* AgPbF6 in R-3: ML-r²SCAN electron effective mass 7 m_0
* Ca2RuO5 in Pnma: ML-r²SCAN electron effective mass 5 m_0
* Na2HAsO3·5H2O in Pmn2_1: ML-r2SCAN+rVV10 electron effective mass 0.6 m_0
* PtS2O6F2 in P-3: ML-r2SCAN+rVV10 electron effective mass 21 m_0
* C5H6N2O4 in Pbcn: ML-r²SCAN electron effective mass 5 m_0
* SrIn2O4 in Cmcm: ML-r²SCAN electron effective mass 0.27 m_0
* Mg2Zn3S5 in P1: ML-r2SCAN+rVV10 electron effective mass 0.24 m_0
* K4ErHg3F13 in Pmmn: ML-r²SCAN electron effective mass 0.7 m_0
* RbAlW2O8 in P-3m1: ML-r2SCAN+rVV10, without spin-orbit coupling, over all directions electron effective mass 5 m_0
* K2Se2O7 in P-1: ML-r²SCAN electron effective mass 0.7 m_0
* (NH4)2Mg3(WO4)3(OH)2·2H2O in Cmc21: ML-r2SCAN+rVV10 electron effective mass 7 m_0
* Rb2O2 in P-62m: ML-r2SCAN+rVV10 electron effective mass 0.6 m_0